# Values estimated by a neural network for real and hypothetical materials (not first-principles results)

- MnZn2GaS4 [I-42m], temperature: 300: ML-DFT-r2SCAN mean lattice thermal conductivity with one isotope of each element at 300 K by the Boltzmann equation in r2SCAN 16.0 W/(m K)
- orthorhombic NaInSnS4 (sodium indium tin sulfide) [Imma]: ML-DFT-r2SCAN mean lattice thermal conductivity with one isotope of each element at 300 K by the Boltzmann equation in r2SCAN 2.88 W/(m K)
- orthorhombic CdNiB4O8 [Fmm2], temperature: 300: ML-DFT-r2SCAN mean lattice thermal conductivity with one isotope of each element at 300 K by the Boltzmann equation in r2SCAN 6.5 W/(m K)
- trigonal CoInTeO6 [P312], temp. 300 K: ML-r2SCAN+U isotopically pure lattice thermal conductivity 20.0 W/(m K)
- Mg2Al6Zn4Se12O3 [P-1]: ML-r2SCAN+rVV10 mean lattice thermal conductivity with one isotope of each element at 300 K by the Boltzmann equation in r2SCAN 4.8 W/(m K)
- orthorhombic InBi2N3 (indium bismuth nitride) [Cmc2_1]: ML-DFT-r2SCAN mean lattice thermal conductivity with one isotope of each element at 300 K by the Boltzmann equation in r2SCAN 5.4 W/(m K)
- Li2ThTe3 [C2/m]: ML-r2SCAN+rVV10 mean lattice thermal conductivity with one isotope of each element at 300 K by the Boltzmann equation in r2SCAN 0.91 W/(m K)
- monoclinic C7H8O2S [P2_1/c]: ML-r2SCAN+rVV10 mean lattice thermal conductivity with one isotope of each element at 300 K by the Boltzmann equation in r2SCAN 1.54 W/(m K)